Approximate values from a learned model for materials that may not exist (not calculations):

Q: What does ML-r2SCAN+rVV10 with HSE06 band edges give for WTe₂(001) (Pmn2₁)/ZrO₂(111) (Fm3̄m) (remark: this method failed a lab check)?
A: The electron barrier is 1.94 eV.

Task: estimate the ML-r2SCAN+rVV10 with HSE06 band edges result for YZn(110) (Pm3̄m)/Ta₃N₅(110) (Cmcm) (remark: this method failed a lab check).
Answer: electron barrier 0.15 eV

Q: What does ML-r2SCAN+rVV10 with HSE06 band edges give for V₃Ge(100) (Pm3̄n)/ZrSe₃(001) (P2₁/m) (remark: this method failed a lab check)?
A: The electron barrier is 0.09 eV.

Task: estimate the ML-r2SCAN+rVV10 with HSE06 band edges result for Zn(0001) (P6₃/mmc)/CuAlS₂(101) (I4̄2d) (remark: this method failed a lab check).
Answer: electron barrier 1.68 eV

Q: What does ML-r2SCAN+rVV10 with HSE06 band edges give for Pm-3m AuZn(110) on P2/c YTaO4(001) (remark: this method failed a lab check)?
A: The electron barrier is 1.17 eV.

Q: What does ML-r2SCAN+rVV10 with HSE06 band edges give for TaMoN(001) (P4/nmm)/Ag₂ZnSiS₄(010) (Pc) (remark: this method failed a lab check)?
A: The electron barrier is 0.80 eV.

Q: What does ML-r2SCAN+rVV10 with HSE06 band edges give for P213 CoSi(100) on P-421m BaTe3(001) (remark: this method failed a lab check)?
A: The electron barrier is 0.40 eV.

Q: What does ML-r2SCAN+rVV10 with HSE06 band edges give for Ag(111) (Fm3̄m)/Er₂WO₆(001) (P2/c) (remark: this method failed a lab check; 4f levels left out)?
A: The electron barrier is 0.94 eV.

Task: estimate the ML-r2SCAN+rVV10 with HSE06 band edges result for ZrS(001) (P4/nmm)/ZrSe₃(001) (P2₁/m) (remark: this method failed a lab check).
Answer: electron barrier 0.21 eV

Task: estimate the ML-r2SCAN+rVV10 with HSE06 band edges result for Sn(100) (I4₁/amd)/BaGeF₆(101̄0) (R3̄m) (remark: this method failed a lab check).
Answer: electron barrier 1.97 eV

Q: What does ML-r2SCAN+rVV10 with HSE06 band edges give for TiSi₂(010) (Cmcm)/InSe(0001) (P6̄m2) (remark: this method failed a lab check)?
A: The electron barrier is 0.02 eV.

Q: What does ML-r2SCAN+rVV10 with HSE06 band edges give for I41md NbAs(001) on Fm-3m MgS(100), fit 2 (remark: this method failed a lab check)?
A: The electron barrier is 0.65 eV.